Machine-learning estimates, not calculations

- Pm-3m LaAlO3(110)/P2/c InNbO4(110) stack: ML-estimated r2SCAN+rVV10 work of separation 1.78 J/m²